Estimates, from a fitted model

# ML-estimated bandgap [electron volts]; ML-estimated formation enthalpy [eV/atom]
As0.1Sb1.9Se3 is 1.1 -0.25
BHTe is 2.8 0.00
Ca3Fe1.8Dy0.2O5Cl2 is 2.2 -2.6
LiAlS2 is 4.8 -1.5
Al0.16Yb0.84O2H is 4.3 -2.7
K2Cr2.91S0.09O10 is 2.1 -1.8
Nd3WCl2.7Br0.3O6 is 3.6 -3.1
C0.9O0.1 (space group P63/mmc) is 2.3 -0.09
Bi3Se4Cl is 0.8 -0.43
CdSb2Se4 is 1.1 -0.36
Rb2Ge3MgSe8 is 2.1 -0.80
K2SrNb2O7 is 3.4 -2.9
AlRhS3 is 1.5 -0.9
CsSc(SnO3)2 is 3.9 -2.5
K0.02Na0.98H is 5.4 -0.29
Y3InS6 is 2.3 -2.0
K0.97Na0.03ZnP is 1.7 -0.56
NdGd3Mn3O12 is 2.0 -3.0
InBi2Te4Cl is 0.61 -0.39
Ca3LiSi0.08Ge1.92O6 (space group No. 15) is 4.2 -2.6
Cs2AgBiBr5.88I0.12 is 2.2 -1.3
Mg1.2Ca0.8SiO4 (space group Imma) is 7.4 -3.3
LiBiO3 is 2.4 -1.4
Mn4GaFe4AgO16 is 1.4 -1.8